# Values estimated by a neural network for known or invented materials

* LuGeO3 (space group P42212), Lu and Ge on each other's sites, charge: 0: ML-r2SCAN+U energy to exchange two nearby atoms 2.85 eV
* monoclinic Ca4O5Sn (space group P2/m), Sn–Ca antisite pair, charge: 0: ML-DFT-r2SCAN energy to exchange two nearby atoms 1.24 eV
* rhombohedral MoOSe (space group R3m), O–Se antisite pair, charge: 0: ML-r2SCAN+rVV10 energy to exchange two nearby atoms 0.61 eV
* tetragonal GaHg7NaRhZr (space group P-4m2), Rh–Ga antisite pair, charge: 0: ML-DFT-r2SCAN energy to exchange two nearby atoms 1.00 eV
* orthorhombic O3SrTi (space group Pnma), Ti–Sr antisite pair, charge: 0: ML-DFT-r2SCAN energy to exchange two nearby atoms 4.84 eV
* monoclinic CrNaO4 (space group P21/c), Cr–Na antisite pair, charge: 0: ML-DFT-r2SCAN energy to exchange two nearby atoms 4.31 eV
* monoclinic S8Sn2Zr3 (space group C2/m), Sn–Zr antisite pair, charge: 0: ML-DFT-r2SCAN energy to exchange two nearby atoms 0.73 eV
* ZnAu2F8 (space group P21/c), Au and Zn on each other's sites, charge: 0: ML-DFT-r2SCAN energy to exchange two nearby atoms 1.98 eV
* Bi2SiO5 (space group Cmc21), Bi and Si on each other's sites, charge: 0: ML-DFT-r2SCAN energy to exchange two nearby atoms 2.48 eV
* tetragonal KLaNaNbO5 (space group P4/nmm), La–K antisite pair, charge: 0: ML-DFT-r2SCAN energy to exchange two nearby atoms 1.19 eV
* orthorhombic HN2PTh2 (space group Cmcm), Th–P antisite pair, charge: 0: ML-DFT-r2SCAN energy to exchange two nearby atoms 7.11 eV
* Sr2Y2O5 (space group Pnma), Y and Sr on each other's sites, charge: 0: ML-DFT-r2SCAN energy to exchange two nearby atoms 0.97 eV
* tetragonal Ge5Ni4RhSm2 (space group P4/nmm), Ge–Ni antisite pair, charge: 0: ML-DFT-r2SCAN energy to exchange two nearby atoms 1.35 eV
* rhombohedral BeO2Zn (space group R-3), Be–Zn antisite pair, charge: 0: ML-DFT-r2SCAN energy to exchange two nearby atoms 0.59 eV
* orthorhombic CaIn2O4 (space group Pnma), In–Ca antisite pair, charge: 0: ML-DFT-r2SCAN energy to exchange two nearby atoms 1.84 eV
* orthorhombic Al5Pd3 (space group Cmcm), Al–Pd antisite pair, charge: 0: ML-DFT-r2SCAN energy to exchange two nearby atoms 1.31 eV
* Ti4AlSn7 (space group P-1), Al and Sn on each other's sites, charge: 0: ML-DFT-r2SCAN energy to exchange two nearby atoms 0.10 eV
* orthorhombic Ca3Ce5NaS11 (space group Pna21), S–Ca antisite pair, charge: 0: ML-DFT-r2SCAN energy to exchange two nearby atoms 4.66 eV
* orthorhombic CCrTi3 (space group Cmcm), Cr–Ti antisite pair, charge: 0: ML-DFT-r2SCAN energy to exchange two nearby atoms 0.89 eV
* triclinic MoO12Y6 (space group P-1), Mo–Y antisite pair, charge: 0: ML-DFT-r2SCAN energy to exchange two nearby atoms 1.59 eV
* HoZn2Sn2 (space group I4/mmm), Sn and Zn on each other's sites, charge: 0: ML-DFT-r2SCAN energy to exchange two nearby atoms 0.70 eV
* monoclinic IrLa4O7 (space group C2/m), La–Ir antisite pair, charge: 0: ML-DFT-r2SCAN energy to exchange two nearby atoms 3.18 eV
* monoclinic Fe2La5 (space group C2/c), La–Fe antisite pair, charge: 0: ML-DFT-r2SCAN energy to exchange two nearby atoms 1.97 eV
* orthorhombic Al2B12Ca3Sn2Sr3 (space group Cmcm), Al–B antisite pair, charge: 0: ML-DFT-r2SCAN energy to exchange two nearby atoms 2.55 eV